1. trigonal Hf6OC2 (space group P-31m): ML-r2SCAN meta-GGA intrinsic resistivity at 300 K 69 uOhm cm
2. rhombohedral Sn2NaAsTe2 (space group R-3m): ML-PBEsol + spin-orbit coupling intrinsic resistivity at 300 K 78 uOhm cm
3. orthorhombic Sn2Co6Si (space group Amm2): ML-DFT (PBEsol) intrinsic resistivity at 300 K 88 uOhm cm
4. tetragonal In4YP2 (space group P4_2/mnm): ML-r2SCAN meta-GGA intrinsic resistivity at 300 K 56 uOhm cm
5. orthorhombic Fe7InCa7C9 (space group Pmmm): ML-r2SCAN meta-GGA intrinsic resistivity at 300 K 57 uOhm cm
6. DyAlGa (space group P1): ML-DFT (PBEsol) intrinsic resistivity at 300 K 40 uOhm cm
7. cubic Al2Be6Ti (space group Im-3m): ML-DFT (PBEsol) intrinsic resistivity at 300 K 10 uOhm cm
8. tetragonal Ga5Cu3La2 (space group P4mm): ML-r2SCAN meta-GGA intrinsic resistivity at 300 K 23 uOhm cm
9. tetragonal V44Pa (space group I4/mmm): ML-r2SCAN meta-GGA intrinsic resistivity at 300 K 90 uOhm cm
10. monoclinic Fe2ZnTi3 (space group C2/m): ML-DFT (PBEsol) intrinsic resistivity at 300 K 46 uOhm cm
11. tetragonal AuIr (space group P4/mmm): ML-PBEsol + spin-orbit coupling intrinsic resistivity at 300 K 12 uOhm cm
12. SmPdAg (space group P-62m): ML-r2SCAN meta-GGA intrinsic resistivity at 300 K 31 uOhm cm